Machine-learning estimates for possibly hypothetical materials:

BiVSe₄ (I4₁/amd, #141) / ML-r2SCANh / static k value: 44
La₂₂Al₃Ni₇Ir (R3̄m, #166) / ML-DFT-r2SCAN / K0: 38 GPa
CuSO4 (Cmcm), (010) surface / ML-DFT-r2SCAN / ionization potential (IP): 8.1 eV
K₆Mo₂WO₁₂ (C2, #5) / ML-r2SCAN+rVV10, averaged at 300 K / avg. mh*: 19 m0